Surrogate-model predictions

According to estimated r²SCAN, interstitial Mn diffusion in HfSiO₄ (space group I4₁/amd) (zircon-type, +2 charge state) has a migration barrier of 0.36 eV.

At the ML-estimated HSE06 level, As on N's site next to interstitial C in h-BN (space group P63/mmc) (remark: shallow levels aren't counted) shows a transition level above valence band (-1/-2) of 4.74 eV.

At the ML-estimated HSE06 level, P at the O position next to vanadium at an interstitial site in alpha-quartz SiO₂ shows a binding energy (positive if they attract) (between neutral defects) of 3.63 eV.

At the surrogate HSE06 level, interstitial H diffusion in BAs (space group F4̄3m) (zinc-blende, -1 charge state) shows a migration barrier of 1.02 eV.

According to estimated HSE06, the Ga-Ta pair (Ga_O–Ta_Sr) in tetragonal SrTiO₃ (space group I4/mcm) has a binding energy (positive if they attract) (Fermi level at the conduction band's bottom) of 0.93 eV.

According to ML-predicted HSE06, the W-Li pair (W_Hf–Liᵢ) in ordered Hf₀.₅Zr₀.₅O₂ (space group Pc) (alloy with ordered site occupancy) (remark: shallow levels aren't counted) has a transition level above valence band (+1/0) of 4.5 eV.

At the ML-predicted HSE06 level, In on C's site next to a vacancy of C in C (space group Fd-3m) shows a binding energy (positive if they attract) (In_C(-1) + v_C(-1) → In_C–v_C(-2)) of 8.04 eV.

According to ML-predicted HSE06, the Cd-H pair (Cd_Hf–Hᵢ) in polar orthorhombic HfO₂ (space group Pca2₁) has a binding energy (positive if they attract) (Cd_Hf(-1) + H_i(+1) → Cd_Hf–H_i(0)) of 0.59 eV.